# Surrogate-model predictions

Q: What does ML-r²SCAN give for the (1 0 1) surface plane of tetragonal ThSnO3 (I4/m, #87)?
A: The r²SCAN adsorption energy of O is 1.31 eV.

Q: What does ML-r²SCAN+rVV10 give for Ga2AsTe (P-3m1)?
A: The bulk modulus B0 is 34.6 GPa.

Q: What does ML-r²SCAN give for KCuZnTiS4 (Ama2) (remark: without LO-TO splitting)?
A: The highest-frequency Γ mode without LO–TO splitting is 445 1/cm.

Q: What does ML-r²SCAN+rVV10 with HSE06 band edges give for interstitial Se in Li2GeSe3 (Cmc21) (remark: further charges may be stable)?
A: The charge-state transition level (+1/0) referenced to the VBM is 0.52 eV.

Task: estimate the ML-r²SCAN result for trigonal BaSn2O6 (P-31m, #162).
Answer: G-modulus 33.1 GPa

Task: estimate the ML-HSE result for Nb_{Ti} in tetragonal Sr2TiO4 (I4/mmm, #139) (remark: further charges may be stable).
Answer: charge-state transition level (+1/0) referenced to the VBM 3.50 eV

Task: estimate the ML-r²SCAN result for 4H-SiC(0001) with a TiPdGe overlayer.
Answer: interfacial energy per unit area (γ_int) 1.26 J m-2

Q: What does ML-HSE06 + spin-orbit coupling give for the In0.1875Al0.8125As0.9375Sb0.0625/GaAs1−xSbx (x = 0.8125) heterojunction on InP(001) (remark: this method failed a lab check)?
A: The VBO (first layer − the second layer) is -0.99 eV.